Source of all values: a machine-learned model estimating the named method's output, not calculations or measurements. Some random noise has been added.

In the ML-hybrid DFT (HSE06) description of a phosphorus-on-beryllium substitution neighboring a vacant oxygen site in bromellite (beryllia), the binding energy Eb (neutral pair from neutral constituents, energy released on pairing) is about 1.8 eV.
The value we adopt for the ML-r2SCAN+rVV10 relaxed interfacial work of separation of Sc2O3(110) coated with Ca(111), with 7.3e14 atoms/cm² of H at the boundary (remark: this method failed a lab check: a work of adhesion's change between two substrates) is about 1.43 J m⁻².
For a system consisting of a vacancy of O next to Sc on La's site in hexagonal La2O3 (P-3m1), the ML-hybrid DFT (HSE06) association energy (neutral defects, isolated defects minus complex) is about 0.75 eV.
For the binding energy (neutral pair from neutral constituents, > 0 is attractive) for Br on N's site next to Br on N's site in BN (F-43m), the ML-hybrid DFT (HSE06) value is -0.1 eV.
Using ML-hybrid DFT (HSE06), we find that the vacancy-dopant cluster binding energy (amount by which the neutral cluster lies below all its isolated neutral parts) for a single SSnV defect in Ge is about 3.1 eV.
Our ML-r2SCAN+rVV10 estimate of the relaxed work of adhesion for the Fe(110)-on-NiGe(011) interface carrying a sheet density of 6.5e14 H atoms per cm² (remark: this method has passed no lab check, and failed one on pairs that react) is 2.5 J m⁻².
